Formula, Method, Remark, n-type Schottky barrier height [eV]
VP/3C-SiC(001) Schottky junction, ML-r2SCAN with HSE06 band edges, this method failed a lab check, 0.43
CuGa2 on InAs(001), ML-r2SCAN with HSE06 band edges, this method failed a lab check, -0.34
ZrGa₂/Si(001) Schottky junction, ML-r2SCAN with HSE06 band edges, this method failed a lab check, 0.23
ScGa₃/AlGaN₂(10-10) Schottky junction, ML-r2SCAN with HSE06 band edges, this method failed a lab check, 1.58
VNi₂/Ge(001) Schottky junction, ML-r2SCAN with HSE06 band edges, this method failed a lab check, 0.57
PdCu₃/GaP(001) Schottky junction, ML-r2SCAN with HSE06 band edges, this method failed a lab check, 1.26
Nb₃Ga/GaN(000-1) Schottky junction, ML-r2SCAN with HSE06 band edges, this method failed a lab check, 0.78
TaPt₂/GaN(10-10) Schottky junction, ML-r2SCAN with HSE06 band edges, this method failed a lab check, 0.90
Ca₃Au/GaSb(110) Schottky junction, ML-r2SCAN with HSE06 band edges, this method failed a lab check, 0.23
YIr₂/O-terminated diamond(001) Schottky junction, ML-r2SCAN with HSE06 band edges, this method failed a lab check, 3.99
PdIn on diamond(001), ML-r2SCAN with HSE06 band edges, this method failed a lab check, 4.51
TiZn₃/InAlAs₂(001) Schottky junction, ML-r2SCAN with HSE06 band edges, this method failed a lab check, 0.48
Ru₂B₃/β-Ga₂O₃(100) Schottky junction, ML-r2SCAN with HSE06 band edges, this method failed a lab check, 0.38
Ti₂Pd/InGaAs₂(001) Schottky junction, ML-r2SCAN with HSE06 band edges, this method failed a lab check, -0.16
LaPd₅/Si(110) Schottky junction, ML-r2SCAN with HSE06 band edges, this method failed a lab check, 0.62
K/AlGaN₂(000-1) Schottky junction, ML-r2SCAN with HSE06 band edges, this method failed a lab check, 3.31